Machine-learning estimates, not calculations

Calculations on tetragonal Ta4N5(001)/tetragonal TiAlN2(001) [rock salt (100)] with estimated r2SCAN+rVV10 yield a work of separation of 2.47 J/m².

With estimated r2SCAN+rVV10, we obtain for Pnma Nb2C(011) on Pnnm CrB4(100) a work of separation of 4.51 J/m².